Machine-learning estimates, not calculations

Crystal	Symmetry	System	Functional	Remark	Result
2H-molybdenum disulfide	-	As(Mo)-H(i)	estimated HSE	-	binding energy (positive if they attract) (Fermi level at the conduction band's bottom) 0.47 eV
3C-SiC	F-43m	interstitial K next to interstitial Ni	ML-estimated HSE	shallow levels aren't counted	transition level below conduction band (+2/+1) 1.82 eV
alpha-quartz silica	P3221, no. 154	I(O)-Va(Si)	ML-estimated HSE	-	binding energy (positive if they attract) (I_O(+1) + v_Si(-2) → I_O–v_Si(-1)) 7.14 eV
wurtzite gallium nitride	P63mc, no. 186	P(Ga)-P(N)	ML-HSE	shallow levels aren't counted	transition level above valence band (+2/0) 2.73 eV